{"formula": "Rb2Pt3PaS6", "sg": "Fmmm", "case": "(011) slab, from the bulk band edges", "xc": "ML-DFT (r2SCAN)", "E_vac − E_CBM [eV]": 3.73}
{"formula": "ordered Sn0.2Ge0.8", "sg": "Ccce", "xc": "ML-DFT (r2SCAN)", "interband ε2 at 1.25 eV": 22.9}
{"formula": "RbPdI", "sg": "P-3m1", "xc": "ML-hybrid DFT (HSE06)", "estimated smallest direct gap including spin–orbit coupling (SOC) [eV]": 1.21}
{"formula": "Ba4Zn3Ti5", "sg": "P-6m2", "xc": "ML-DFT (r2SCAN)", "shear sound velocity [km/s]": 1.73}